| Compound | Symmetry | System | Functional | Remark | Result |
|---|---|---|---|---|---|
| Ca5Ti3F | I4/mcm | - | ML-r2SCAN meta-GGA | - | B_0 33.9 GPa |
| Ta2O5–SiO2–Y2O3 glass (56.7 mol% Ta2O5, 33.3 mol% SiO2, 10 mol% Y2O3) | - | - | ML-r2SCAN+rVV10 | a learned potential made the glass | Young's modulus 85 GPa |
| barium gallate | No. 14 | - | ML-r2SCAN meta-GGA | - | m_h 12.7 m_0 |
| La3Mn3VSi6Ag2 | No. 47 | (011) face | ML-DFT (PBEsol) | - | work function φ 3.68 eV |